Estimates, from a fitted model

Table. ML-estimated bandgap [electron volts].
Na$_{6}$Se$_{1.9}$Te$_{0.1}$IO$_{8}$F: 4.46
EuCdSe2: 1.98
GdZnO$_{3}$: 4.09
CoC$_{2}$(ON)$_{2}$: 3.86
CsZn4Ga5S12: 3.40
Ba$_{9}$Fe$_{2}$PN$_{7}$: 0.33
Sb$_{1.5}$P$_{0.5}$Se$_{3}$: 1.33
SrH$_{8}$C$_{4}$O$_{7}$: 5.64
YbBr$_{3}$O$_{9}$: 3.77
Ba2HgTe3: 1.47
Cs$_{2}$HgSe$_{2}$(H$_{2}$S)$_{2}$: 2.48
KYbCdTe$_{3}$: 1.43
Pr$_{0.5}$Lu$_{0.5}$PS$_{4}$: 2.88
Y$_{4}$TaBi$_{6}$Cl$_{3}$O$_{16}$: 2.74
Eu$_{2}$MgGe$_{2}$Te$_{6}$O: 1.08
Al$_{0.8}$Ga$_{0.2}$N: 5.32
SmIn0.3Sc0.7O3: 4.76
Rh8C20S0.02O18.98: 2.94
Cd$_{0.97}$Zn$_{0.03}$Te: 1.52
ZnCu$_{2}$SiO$_{4}$: 2.53
Na$_{0.92}$Li$_{0.08}$PO$_{3}$: 7.16
Ti$_{2}$Co(PO$_{5}$)$_{2}$: 2.54
CuIn$_{2}$AsSe$_{2}$ (No. 119): 0.76
Hg3S1.9Se0.1I2: 2.18